ML-DD-RSH-CAM gives indium-site iron (FeIn) in monoclinic As1 In1 Se3 in C2/m, monoclinic (remark: further charges may be stable) a (0/-1) level relative to the valence band maximum of 0.34 eV.
ML-DFT (r2SCAN) predicts that a neutral vacancy on the lanthanum sublattice (VLa) in orthorhombic La2 Mg1 O4 in Pbcm, orthorhombic (μ_La at the La-rich limit) has a defect formation energy of 12.24 eV.
ML-DFT (r2SCAN) gives amorphous Co67Hf21B12 (at.%) (remark: a learned potential made the glass) a mass density (ρ) of 10.69 g/cm³.
ML-DFT (r2SCAN) gives monoclinic ZrO(SO4) (zirconium oxysulfate) in C2/c, monoclinic an effective mass of holes of 3.5 m₀.
ML-DFT (r2SCAN) gives Zr4PdGa in I422 a predicted E_gap of 0.00 eV.
ML-hybrid DFT (HSE06) gives Ba4TbY4Ir3O17 in Pm (remark: 4f levels left out) a predicted E_gap of 1.24 eV.
an ML model of the study of a defect (r2SCAN, against HSE06's band edges) predicts that zirconium-site antimony (SbZr) in tetragonal ZrO2 (zirconium oxide) in P4_2/mnm, tetragonal (remark: further charges may be stable) has an E_form (mid-gap Fermi level, growth conditions favoring the defect) of -0.03 eV.
ML-r2SCAN+rVV10 gives amorphous Si26C70O4 (at.%, 2.133 g/cm3) (remark: a learned potential made the glass) an energy of formation ΔE_f of 0.37 eV/atom.
ML-r2SCAN+rVV10 gives the Bi4Si3O12 (110)/ScNbO4 (11-1) interface (remark: this method failed a lab check) a work of separation of 1.00 J/m^2.
ML-r2SCAN+rVV10 with HSE06 band edges predicts that In6WO12 (0001) deposited on trigonal Si3N4 (10-10) has a VBO (In6WO12 − Si3N4) of -2.02 eV.
ML-DFT (r2SCAN) gives a-SiO2/(V,Sm)O_x/a-HfO2 (V:Sm = 75:25 in the interlayer) (remark: a learned potential made the glass; this method failed a lab check; the HfO2 is largely crystalline) a shift in threshold voltage of -0.259 V.
ML-r2SCAN+rVV10 with HSE06 band edges gives a hydrogen interstitial (H_i) in monoclinic As1 In3 P2 in Cc, monoclinic (at the chemical potential limit most favorable to the defect) (remark: further charges may be stable) a defect formation energy at mid-gap of 1.47 eV.
ML-RPBE gives the (101) surface of Na2CoO3 in C2/m a ΔE_H (RPBE) of -1.56 eV.
ML-r2SCAN+rVV10 gives tetragonal Fe1 Os2 Sb8 Th4 in P-4m2, tetragonal a bulk modulus B of 101 GPa.
ML-r2SCAN+U+rVV10 gives monoclinic Ag2 Br6 Mn1 Rb2 in C2/m, monoclinic an effective mass of electrons of 0.37 m₀.
ML-DFT (r2SCAN) gives cubic B1 Be7 Co4 Ta3 in Fm-3m, cubic a bulk resistivity at room temperature of 57 uOhm cm.